Crystal & Space group & Method & Estimated Eg [eV] \\
\hline
In₂Pb₂S₅ & Cmcm & ML-DD-RSH-CAM with spin-orbit coupling & 1.3 \\
TiLi₂N₂ & P-3m1 & ML-HSE & 1.7 \\